Estimated by a model fitted to DFT

ML-r2SCAN+rVV10 gives P63/mmc Sr(10-10) on R-3 SbI3(0001) (remark: this method failed a lab check: work of separation) a work of separation (WoS) of 1.6 J/m^2. ML-r2SCAN+rVV10 predicts that the P6$_3$/mmc Ru (0001)/F$\bar{4}$3m GaAs (111)A interface (remark: this method failed a lab check: work of separation) has a work of separation (WoS) of 2.58 J/m^2. ML-r2SCAN+rVV10 predicts that I4/mcm RbN3(101) on P42/mnm SnO2(100) has a work of separation (WoS) of 0.68 J/m^2. ML-r2SCAN+rVV10 gives the P6/mmm LaZn$_5$ (0001)/P6$_3$/mmc Na$_3$Sb (10$\bar{1}$0) interface (remark: this method failed a lab check: work of separation) a work of separation (WoS) of 1.08 J/m^2. ML-r2SCAN+rVV10 gives the Pnma ThS$_2$ (011)/P2/c MgWO$_4$ (110) interface a work of separation (WoS) of 1.07 J/m^2. ML-r2SCAN+rVV10 gives the Pnma CaSnO$_3$ (001)/I$\bar{4}$2d ZnSiAs$_2$ (110) interface a work of separation (WoS) of 1.44 J/m^2. ML-r2SCAN+rVV10 predicts that the Pm$\bar{3}$m BaMoO$_3$ (110)/Fd$\bar{3}$m MgAl$_2$O$_4$ (110) interface (remark: this method failed a lab check: work of separation) has a work of separation (WoS) of 2.74 J/m^2. ML-r2SCAN+rVV10 gives the P4/mmm NbIr (100)/P4mm PbTiO$_3$ (100) interface (remark: this method failed a lab check: work of separation) a work of separation (WoS) of 2.81 J/m^2.